Surrogate-model predictions

At the estimated r2SCAN+rVV10 level, P-31m Ta2N(0001) on P63/mmc Ta4AlC3(0001) shows an ideal work of separation of 6.1 J/m^2.
According to estimated r2SCAN+rVV10, a Ti3B4(001)/Cr5B3(101) stack has an ideal work of separation of 4.6 J/m^2.
At the estimated r2SCAN+rVV10 level, a NiAs(10-10)/CaZnF4(001) stack (remark: this method failed a lab check: work of separation) shows an ideal work of separation of 0.3 J/m^2.
At the estimated r2SCAN+rVV10 level, a CoAl(110)/PbF2(110) stack (remark: this method failed a lab check: work of separation) shows an ideal work of separation of 1.2 J/m^2.
According to estimated r2SCAN+rVV10, P4/mbm Hf3Si2(100) on Pnma HfSi(210) has an ideal work of separation of 3.1 J/m^2.
At the estimated r2SCAN+rVV10 level, a V2B3(010)/LaCd(100) stack shows an ideal work of separation of 2.6 J/m^2.
At the estimated r2SCAN+rVV10 level, P63/mmc PtSn(10-10) on Fm-3m HoTe(100) shows an ideal work of separation of 1.5 J/m^2.
According to estimated r2SCAN+rVV10, P-3m1 PdTe2(0001) on Ama2 Sr2GeSe4(100) (remark: this method failed a lab check: work of separation) has an ideal work of separation of 0.4 J/m^2.
According to estimated r2SCAN+rVV10, a ThTe(111)/ZrIr3(100) stack has an ideal work of separation of 4.1 J/m^2.
At the estimated r2SCAN+rVV10 level, a SrNb4O6(001)/MgSiAs2(101) stack (remark: this method failed a lab check: work of separation) shows an ideal work of separation of 1.1 J/m^2.
At the estimated r2SCAN+rVV10 level, the Y-terminated YB2(0001)/Ce(111) interface (remark: this method has passed no lab check, and failed one on pairs that react) shows an ideal work of separation of 1.8 J/m^2.
According to estimated r2SCAN+rVV10, a VN(100)/MgCu2(111) stack has an ideal work of separation of 1.9 J/m^2.